Within ML-r2SCAN+rVV10, Pb₁₆H₁₇IO₃ [P-1, no. 2] is found to have a me* of 0.5 mₑ.
BaCa(BO₃)F [Cm, no. 8] was studied in ML-r²SCAN, where its me* equals 0.6 mₑ.
Within ML-r2SCAN+rVV10, NaCdBSe₃ [Cc, no. 9] is found to have a me* of 0.6 mₑ.
Within ML-r2SCAN+rVV10, Ta₂Se₉ [C2/c, no. 15] is found to have a me* of 1.0 mₑ.